Throughout this document, values are a machine-learned model's estimates of what the named functional would produce, not calculations or measurements. Some random noise has been added.

According to estimated HSE06, the binding energy (energy cost of separating the pair) for neutral pair from neutral constituents for interstitial Au next to interstitial S in diamond-cubic Ge (Fd-3m) equals 0.6 eV.
For a Se–Cr defect pair (Se_Si–Cr_Ge) in zinc blende Si0.5Ge0.5 (ordered alloy structure), the E_b (neutral pair from neutral constituents, positive means attraction) expected from estimated HSE06 is 2.3 eV.
The predicted interstitial trapping energy (energy before capture minus energy after, neutral charge states throughout) for a dopant-vacancy complex of composition B2V in diamond cubic Si (Fd-3m, no. 227) with one Au atom in an interstitial position attached, using estimated HSE06, is 5.6 eV.
Going by estimated HSE06, the binding energy (positive if they attract) (between neutral defects) for O-site As complexed with Al-site Y in rhombohedral perovskite LaAlO3 should be -0.8 eV.
The entry for Mn on La's site next to interstitial Sc in hexagonal La2O3 (P-3m1) records the estimated HSE06 pair binding energy (neutral defects, energy cost of separating the pair) as 2.72 eV.
The binding energy of the added interstitial for the S4V complex in diamond-cubic germanium with interstitial H attached (remark: all defects neutral), according to estimated HSE06, is about 2.03 eV.
With estimated r²SCAN, the segregation energy (final minus initial energy as the dopant leaves the semiconductor interior for the best interface site) for the Cr3Ge (A15)/Ge(111) heterointerface hosting an extra Nb atom between lattice sites (remark: an idealized interface) is -3.17 eV.
For a complex of one vacancy and one Al and one Si on adjoining lattice sites in diamond-cubic Ge (Fd-3m), we find the estimated HSE06 vacancy-dopant cluster binding energy (amount by which the neutral cluster lies below all its isolated neutral parts) to be 1.1 eV.
With the estimated HSE06 functional, the binding energy E_b (energy released on pairing) for neutral pair from neutral constituents for the Zn interstitial next to Na replacing Ca (Znᵢ–Na_Ca) in CaF₂ (calcium difluoride) (Fm3̄m) works out to 7.76 eV.
Within the estimated r²SCAN approximation, the bulk-to-interface segregation energy for the Hf_i defect at the interface between Pt3Si and Ge(001) (remark: an idealized interface) takes the value -2.6 eV.
Q: What is the estimated HSE06 binding energy (neutral defects, positive if bound) for Na in an interstitial position next to Cl in an interstitial position (Na_{i}–Cl_{i}) in 2H-tungsten(IV) selenide? A: 1.3 eV.
Note that the estimated HSE06 binding energy (positive if they attract) (between neutral defects) for the Ni_i-S_i associate in diamond-cubic Ge (Fd-3m) is about 1.2 eV.
The predicted relaxed work of separation (cost per unit area of detaching the film, with the impurity on the more favourable face) for the Sn(100)/LiNbO3(11-20) (lithium niobate structure) junction incorporating 0.33 ML of C (remark: not checked against measurements), using estimated r²SCAN, is about 0.3 J/m^2.
If estimated HSE06 is used for a scandium–germanium defect pair (Sc_{i}–Ge_{Si}) in 3C-SiC, the resulting pair binding energy (neutral defects, > 0 is attractive) is 0.9 eV.
Within the estimated HSE06 approximation, the complex binding energy (neutral pair from neutral constituents, > 0 is attractive) for carbon in an interstitial position next to titanium in an interstitial position in elemental silicon takes the value 1.7 eV.
The estimated HSE06 result for the binding energy (positive if they attract) (between neutral defects) of the zirconium–tungsten complex (Zr_{i}–W_{i}) in ordered Hf0.5Zr0.5O2 (Pc, no. 7, ordered mixed crystal) is 0.6 eV.
We consider a single H interstitial at the plane of contact between Pd and Ge(001) (remark: an idealized interface), for which the estimated r²SCAN solute segregation energy (energy with the dopant at its preferred interface site less that with it in the semiconductor) is -0.9 eV.
